Estimates, from a fitted model

For each compound: ML-estimated formation enthalpy [eV/atom]; ML-estimated volume per atom [Å^3]
Np$_2$S$_5$: -1.55, 20.9
Li3UF6: -3.51, 10.81
Cu$_2$Pu: -0.13, 17.68
uranium sesquioxide: -3.39, 14.75
ThGeSe$_4$: -1.15, 27.4
ThPu$_2$: -0.16, 25.7
NbTh$_3$Na$_3$Se$_9$S$_3$: -1.53, 25.9
NpSn$_{13}$: -0.14, 26.7
Pa2Ga: -0.27, 22.9
ZnUSeO₇: -1.98, 14.31
USO$_5$: -2.40, 14.90
GaU$_2$Li$_{13}$O$_{14}$: -2.55, 10.76
Pu5Ni4: -0.30, 19.55
PuKCs$_2$Cl$_6$: -2.38, 35.5
Pu$_3$CO$_8$: -3.11, 12.83
PdCu$_2$Na$_2$Fr$_2$Cl$_{12}$: -1.33, 26.4